Provenance: each value below was estimated by a machine-learned model emulating the named method, and none was calculated or measured. Some random noise has been added.

The surrogate HSE06 number for the defect-defect binding energy of a pair of adjacent defects in silicon comprising interstitial Cu and a single Nb interstitial (remark: all defects neutral) is about 0.72 eV.
Estimated minimum segregation energy (interface minus semiconductor interior, at the most favourable site) for the S-on-Si substitution where PdSn3 meets Si(001) (remark: an idealized interface) (surrogate r2SCAN): -2.4 eV.
The surrogate r2SCAN+rVV10 number for the interfacial work of separation of an overlayer of W(110) on FeSi-type RhSi(001) with 1.1e15 S atoms per square centimetre at the buried interface (remark: this method has passed no lab check, and failed one on pairs that react) is about 1.0 J/m².
Q: What is the surrogate r2SCAN dopant segregation energy (positive if the dopant prefers the semiconductor interior to every interface site) for the N_i defect at the amorphous HfO2/Ge(001) interface (remark: an idealized interface; a learned potential made the glass)? A: about -0.76 eV.
The surrogate HSE06 value of the pair dissociation energy (energy needed to split the neutral pair into isolated neutral defects) for the nearest-neighbour configuration of Mn on the Si sublattice and a single Cr atom replacing Si in SiGe (F-43m) is 0.3 eV.
With surrogate HSE06, the pair stabilization energy (energy saved by combining two neutral defects into a neutral complex) for the nearest-neighbour configuration of substitutional H on the C site and an interstitial Au atom in SiC (P63mc) is about 4.6 eV.
The surrogate HSE06 result for the neutral-pair binding energy (positive when the pair is more stable than its separate neutral parts) of Mn substituting for Zn directly beside a vacancy left by a missing Se atom in ZnSe is 1.2 eV.
Density functional theory with surrogate HSE06 puts the binding energy (separated minus paired, all defects neutral) for Ta at an interstitial site immediately neighbouring the Li interstitial in silicon at 1.07 eV.
Result for the Hf-on-Zn substitution immediately neighbouring substitutional S on the Te site in ZnTe (remark: all defects neutral), surrogate HSE06 level, pairwise binding energy: 0.9 eV.
Note on a single O interstitial and Ca occupying one Si site side by side in Si (Fd-3m): binding energy (separated minus paired, all defects neutral) with surrogate HSE06 is about 1.5 eV.
For the Ni(111)/Y2O3(110) (bixbyite structure) junction incorporating C at a dose of 1.4e15 cm^-2 (remark: not checked against measurements), the surrogate r2SCAN interfacial work of separation is 1.13 J/m2.
The value we adopt for the surrogate r2SCAN interfacial work of separation of Pd(111) on orthorhombic perovskite-type SrSnO3(001) with 5.4 atoms/nm² of F trapped beneath the film (remark: not checked against measurements) is 1.87 J/m².
Evaluating the pair binding strength (energy by which the neutral pair lies below its separate neutral constituents) for Ag at a site normally held by Si and a single Ag atom replacing Ge in adjacent positions in the SiGe, ordered as zinc blende (the real alloy is random) lattice with surrogate HSE06 gives about 0.9 eV.
With surrogate r2SCAN+rVV10, the work of separation (relaxed, with the impurity staying on whichever surface gives the lower energy) for a layer of Al3Sc(111) on a substrate of TiSi2(111) (C54 structure) with 0.40 ML of Cr sandwiched between them (remark: this method has passed no lab check, and failed one on pairs that react) is about 3.0 J/m².
Modelling the Ni interstitial next to the Pd_i defect in germanium with surrogate HSE06, one finds that the neutral-pair binding energy (positive when the pair is more stable than its separate neutral parts) is 1.3 eV.
